Estimates, from a fitted model

Columns: ML-estimated second-order elastic constant C12 [GPa]; ML-estimated total thermal conductivity [W/mK]; ML-estimated formation energy [eV/atom]; ML-estimated melting point [kelvin]; ML-estimated highest phonon frequency [cm⁻¹]
InFe5B2 113 10.9 -0.13 1504 610
Mn3.86Mo3Sb3.14 (Im-3m) 91 6.1 -0.09 1494 272
Cs3Rb2AlCl8 8.0 0.418 -2.26 800 364
Ni0.9Mn0.1O2H2 63 5.5 -1.16 942 3512
Rb4Ir2Si8Bi2O25 41.4 1.54 -2.40 1347 1111
Cu0.25Zn3.75O (Pm-3m) 71 9.9 -0.54 914 384
VAlO4 90 4.45 -2.80 1476 1017
Pr0.01Dy1.99Ti2O7 125 2.00 -3.65 2149 780
Bi1.75Fe0.25O3 30.7 1.30 -1.29 1134 637
K4SiAg4O6 29.8 0.94 -1.39 996 854
Tb1.96Gd0.04O3 (Ia-3) 107 6.6 -3.87 2575 590
AlV3AgPb 74 3.39 -0.03 1414 358
CoMoPd 176 26.1 -0.06 1609 261
LiSm2Zr2F15 30.3 1.48 -4.05 1132 644
Sb5.8Te1.2Mo3 74 3.82 -0.16 1473 268
V0.8Cr0.2 127 32.8 -0.03 1921 281